Estimated by a model fitted to DFT

rutile (TiO2), Nb_{Ti}–Cu_{i} by ML-estimated HSE06 (remark: shallow levels aren't counted) => transition level above valence band (+3/+2) 1.61 eV
θ-Al2O3, F_{O}–Te_{O} by ML-estimated HSE06 (remark: shallow levels aren't counted) => transition level above valence band (+1/-1) 5.66 eV
zircon-type ZrSiO4, Pt_{i} diffusion, q = +2 by ML-estimated r²SCAN => migration barrier 1.07 eV
β-Si3N4, P substitutional on Si next to an interstitial vanadium atom by estimated HSE06 (remark: shallow levels aren't counted) => transition level above valence band (-2/-3) 5.36 eV
ZnO, Be_{Zn}–O_{Zn} by ML-predicted HSE06 => binding energy (positive if they attract) (Be_Zn(0) + O_Zn(-2) → Be_Zn–O_Zn(-2)) 0.47 eV
zinc-blende AlAs (F-43m), Ge on Al's site next to interstitial Co by ML-HSE06 => binding energy (positive if they attract) (between neutral defects) 0.23 eV
InP, C_{P}–Sc_{In} by ML-HSE06 (remark: shallow levels aren't counted) => transition level above valence band (0/-1) 0.03 eV
cubic BAs, Ca_{B}–H_{i} by ML-predicted HSE06 => binding energy (positive if they attract) (between neutral defects) 1.75 eV
HfO2 (Pca21), W on Hf's site next to interstitial Ni by ML-predicted HSE06 (remark: shallow levels aren't counted) => transition level above valence band (0/-1) 4.66 eV
4H-SiC (P63mc), B on Si's site next to Mg on Si's site by ML-predicted HSE06 => binding energy (positive if they attract) (B_Si(0) + Mg_Si(+1) → B_Si–Mg_Si(+1)) 0.71 eV
CdTe (F-43m), Si migration by the interstitial mechanism, zinc-blende, charge +4 by ML-estimated r²SCAN => migration barrier 1.34 eV
CaF2 (Fm-3m), Cr migration by the interstitial mechanism, fluorite-type, charge +3 by ML-r²SCAN => migration barrier 2.34 eV